1. cubic PbSe (111)/monoclinic YNbO₄ (010) junction: ML-r2SCAN+rVV10 with HSE06 band edges band offset VBM(film) − VBM(substrate) 4.25 eV
2. amorphous Ca₀.₆₅Zr₀.₂₆La₀.₀₉: ML-DFT-r2SCAN (remark: a learned potential made the glass) energy of formation ΔEf 0.18 eV atom⁻¹
3. junction between SrSnO₃ and KTaO₃, pseudomorphic on NaSbO₃(001): an ML model of a dielectric-dependent hybrid+SOC (remark: this method failed a lab check) band offset CBM(second layer) − CBM(first layer) -0.63 eV
4. cubic CdSe (110)/cubic ZnSe (110) junction: ML-r2SCAN+rVV10 with HSE06 band edges band offset VBM(film) − VBM(substrate) -0.06 eV
5. zinc selenide ZnSe (P3m1), Sn on the Zn site: ML-r2SCAN with HSE06 band edges (remark: further charges may be stable) ε(+1/0) − Ev 1.48 eV
6. amorphous La₀.₄₇Si₀.₃₇Al₀.₁₆O₁.₆₉: ML-DFT-r2SCAN (remark: a learned potential made the glass) estimated bandgap with tail states 4.47 eV
7. La2TiPt3 (Immm), (012) surface: ML-DFT-r2SCAN surface formation energy 1.16 J/m²
8. lead titanium oxide Pb₂Ti₃O₈ (P2₁/m): ML-DFT-r2SCAN low-frequency dielectric constant 50.6
9. intermetallic Nb₂Ta (P4₂/mnm): ML-r2SCAN, quasi-harmonic to first order mean linear thermal expansion coefficient at 300 K from r2SCAN 5.6 ×10⁻⁶ K⁻¹
10. Cu₂CdGeSe₂O₂ (C2), (1 0 0)-oriented surface, from the bulk band edges: ML-DFT-r2SCAN ionisation energy 4.76 eV
11. Ca₃Ho₃Tl₄BWO₁₈ (Pm): ML-DFT-r2SCAN (remark: without LO-TO splitting) highest-frequency Γ mode without LO–TO splitting 965 cm^-1
12. Na₃Gd(BO₃)₂ (P2), at 300 K: ML-DFT-r2SCAN κL (isotopically pure) 1.26 W m-1 K-1